All results below come from a machine-learned surrogate that estimates what the named method would give; none is a calculation or measurement. Some random noise has been added.

The ML-r²SCAN data give the interfacial work of separation (both surfaces relaxed, impurity retained by the one that binds it more strongly) for cobalt(0001) on molybdenum disilicide (001) with a sheet density of 1.3e15 nitrogen atoms per cm² where the two meet (remark: not checked against measurements) as 2.21 J m-2.
Checked the ML-r²SCAN relaxed separation energy per unit area for an overlayer of lithium(110) on α-silicon nitride-type silicon nitride (0001) with 8.7 atoms/nm² of chlorine at the buried interface (remark: not checked against measurements) and got 1.7 J m-2.
For ruthenium aluminide (110) bonded to yttrium oxyfluoride (0001) with a sheet density of 9.1e14 sulfur atoms per cm² in between (remark: not checked against measurements), the relaxed work of separation (cost per unit area of detaching the film, with the impurity on the more favourable face) at the ML-r²SCAN level of theory is 0.12 J m-2.
What does ML-r²SCAN give for the relaxed work of adhesion of the tungsten(110)/V-ended trivanadium silicide (001) interface with fluorine at an areal density of 6.9 nm^-2 (remark: not checked against measurements)? about 1.2 J m-2.
What does ML-r²SCAN give for the relaxed adhesion energy (work per area to split the interface, minimized over which surface keeps the impurity) of the interface between antimony(0001) and tantalum pentoxide (100) containing a sheet density of 2.8e14 oxygen atoms per cm² (remark: not checked against measurements)? about 0.6 J m-2.
The value we adopt for the ML-r²SCAN relaxed separation energy per unit area of vanadium(110) on rutile-type titanium dioxide (100) with carbon impurities at 4.9e14 cm⁻² where the two meet (remark: not checked against measurements) is 1.99 J m-2.
Q: What is the ML-r²SCAN relaxed adhesion energy (work per area to split the interface, minimized over which surface keeps the impurity) for cadmium(0001) deposited over chlorine at 0.42 monolayer coverage on tetragonal zirconia-type hafnium oxide (001) (remark: not checked against measurements)? A: 0.7 J m-2.
Evaluating the work of separation (relaxed separated slabs minus the joined interface, per unit area, with the impurity on its preferred side) for osmium(0001) on rutile-type germanium dioxide (110) with aluminum at a coverage of 0.42 ML between them (remark: not checked against measurements) with ML-r²SCAN gives 1.2 J m-2.
The entry for S-ended Ti₂SC(0001) coated with tungsten(110), with 1.4e15 atoms/cm² of fluorine at the boundary (remark: not checked against measurements) records the ML-r²SCAN relaxed separation energy per unit area as about 0.1 J m-2.
The film-substrate work of separation (including relaxation, with the impurity remaining on the surface where it is more stable) for hafnium nitride (001) coated with indium(101), with sulfur at 0.83 monolayer coverage at the boundary (remark: not checked against measurements), according to ML-r²SCAN, is about 1.05 J m-2.
The ML-r²SCAN number for the relaxed work of separation (cost per unit area of detaching the film, with the impurity on the more favourable face) of CuAu(101) in contact with tantalum monoboride (111) across an interface containing 7.4e14 atoms/cm² of zirconium (remark: not checked against measurements) is 2.9 J m-2.
Question: For the barium(110)/magnesium silicon nitride (100) stack with oxygen impurities at 8.3e14 cm⁻² between the layers (remark: not checked against measurements), what is the interfacial work of separation (both surfaces relaxed, impurity retained by the one that binds it more strongly) in ML-r²SCAN? Answer: about 1.12 J m-2.
The table lists the ML-r²SCAN relaxed work of separation (impurity left on the energetically preferred surface) for molybdenum(110) on calcium oxide (110) with hydrogen at a coverage of 0.44 ML between them (remark: not checked against measurements) as 1.11 J m-2.
For the interface between silver(001) and Ti-ended Ti₂SC(0001) containing nitrogen at an areal density of 10.7 nm^-2 (remark: not checked against measurements), we find the ML-r²SCAN relaxed separation work (lower of the values for leaving the impurity on the film or on the substrate) to be about 1.0 J m-2.
